| Crystal | Functional | Remark | E [GPa] |
|---|---|---|---|
| Co78Mo8Ga3B11 amorphous alloy | ML-r²SCAN | a learned potential made the glass; the modulus is about 15% above a fully relaxed glass's | 164 |
| amorphous Si80Mg16Y4 oxynitride with 53% N | ML-r2SCAN+rVV10 | a learned potential made the glass | 160 |
| amorphous 45.1Ta2O5·49.6MgO·5.3Al2O3 | ML-r2SCAN+rVV10 | a learned potential made the glass | 106 |
| amorphous 85.1HfO2·14.9Ta2O5 | ML-r2SCAN+rVV10 | a learned potential made the glass | 137 |
| amorphous 63.4SiO2·24.2Ta2O5·12.4MgO | ML-r2SCAN+rVV10 | a learned potential made the glass | 75 |
| a-Hf0.78Zr0.22O1.106N0.596 | ML-r2SCAN+rVV10 | a learned potential made the glass | 161 |
| amorphous 35ZnO·33SiO2·32WO3 | ML-r2SCAN+rVV10 | a learned potential made the glass | 49.5 |
| amorphous 86.9La2O3·13.1ZrO2 | ML-r2SCAN+rVV10 | a learned potential made the glass | 79 |